Estimates, from a fitted model

# ML-estimated enthalpy of formation [eV/atom]; ML-estimated Debye θ [K]; ML-estimated melting temperature [K]; ML-estimated polycrystalline bulk modulus [gigapascals]
Mn0.11Fe2.7791Co0.0859N4, -0.04, 496, 1349, 155
Ge2 O7 Te1, -1.56, 519, 1260, 133
P5 Pr3, -1.34, 320, 1790, 78
Ba1 Ge5 Mn6 O17, -2.15, 445, 1510, 114
Ag2 O7 Ti3, -2.48, 385, 1496, 139
Co2 K1 Se4, -0.57, 197, 1054, 34.2
EuCoO3, -2.42, 441, 1859, 177
O6 Rb4 S1 Zn1, -1.99, 240, 1060, 35.5
chlorine pentafluoride (ClF5), -0.71, 184, 163, 8.1
Ba3 La2 O9 Rh1 Sc1, -3.16, 380, 2101, 122
LuPd5, -0.51, 276, 1937, 159
potassium hexachloroniobate(IV) (K2NbCl6), -1.91, 176, 861, 14.8
sodium tetrachlorogallate (NaGaCl4), -1.65, 178, 504, 12.9
Se17 V9, -0.78, 212, 1320, 45.8
Cu1 O3 (No. 140), -0.16, 329, 579, 31.9
Sn3 Sr1, -0.49, 196, 940, 40.4
Mn7S12Sb, -0.75, 309, 1179, 54
Mo4 O11 Tm2, -2.66, 458, 1827, 158
Al23 Si6 Y4, -0.27, 423, 1140, 80
Pd5 Zn6, -0.57, 330, 1359, 143
Na2HfGe2O7, -2.50, 390, 1507, 77
NbAl1.72Cu0.28, -0.42, 489, 1750, 150
BiS0.73Se0.27I (No. 62), -0.39, 134, 801, 23.9
Ga1 Li3 Sb2, -0.52, 290, 982, 35.6
Ag1.95Cu0.04Te, -0.12, 153, 1107, 57
Li1 Rb2 Te2, -1.08, 143, 924, 17.0
RbIBr2 (Pnma), -1.12, 110, 524, 9.4
Cr2 O9 Se3, -1.42, 331, 1099, 34.0
O1 Ta3, -1.03, 304, 2493, 258
Te7O13, -1.11, 232, 1013, 46.7
Al4 O12 Si3, -3.32, 796, 1886, 153
RbIF2, -1.95, 155, 574, 17.5